Surrogate-model predictions

crystal; theory; remark; work of separation [J/m²]
P63/mmc Be(10-10) on P4mm PbTiO3(100); surrogate r2SCAN+rVV10; this method failed a lab check: work of separation; 1.85
orthorhombic AlInN₂(010) [wurtzite (10-10)] deposited on hexagonal aluminum nitride (11-20); surrogate r2SCAN+rVV10; -; 1.76
fcc aluminum(100) deposited on cubic copper(I) iodide (100); surrogate r2SCAN+rVV10; this method failed a lab check: work of separation; 0.79
R-3m MgCN2(01-12) on P4/nmm BaHCl(001); surrogate r2SCAN+rVV10; -; 0.3
P21/m TaSe3(001) on P-3m1 SrZn2P2(0001); surrogate r2SCAN+rVV10; this method failed a lab check: work of separation; 0.51
bcc sodium(111) deposited on orthorhombic germanium selenide (100); surrogate r2SCAN+rVV10; this method failed a lab check: work of separation; 0.67
cubic tantalum nitride (100) deposited on cubic magnesium germanide (110); surrogate r2SCAN+rVV10; this method failed a lab check: work of separation; 1.49
Im-3m Mo(110) on P-3m1 MgCl2(0001); surrogate r2SCAN+rVV10; this method failed a lab check: work of separation; 0.26
Sr(111) on LaAlO3(10−10) (rhombohedral perovskite structure); surrogate r2SCAN+rVV10; this method failed a lab check: a work of adhesion's change between two substrates; 0.94
cubic tantalum nitride (100) deposited on fcc lead(100); surrogate r2SCAN+rVV10; -; 1.13
fluorite-type praseodymium dihydride (111) deposited on hexagonal titanium diboride (0001); surrogate r2SCAN+rVV10; -; 3.09
tetragonal silver indium selenide (110) deposited on rhombohedral germanium telluride (11-20); surrogate r2SCAN+rVV10; -; 0.65
hcp thallium(10-10) deposited on bcc niobium(110); surrogate r2SCAN+rVV10; -; 2.08
Re(0001) on B-ended W2B(001) (CuAl2 structure); surrogate r2SCAN+rVV10; this method has passed no lab check, and failed one on pairs that react; 5.37
CuAu(101) on MoSi2(101) (molybdenum disilicide structure); surrogate r2SCAN+rVV10; this method has passed no lab check, and failed one on pairs that react; 2.94
Fm-3m VN(100) on Fm-3m Th(110); surrogate r2SCAN+rVV10; -; 2.23